Rough figures, taken from calculations and perturbed at random

monoclinic ZrO2 (P21/c), Hf on Zr's site next to Ti on Zr's site / approximate HSE06 / charge-state transition level (0/-) referenced to the VBM: 3.58 eV
wurtzite AlN, Hf_Al–N_i complex / approximate HSE06 / charge-state transition level (+/0) referenced to the VBM: 1.77 eV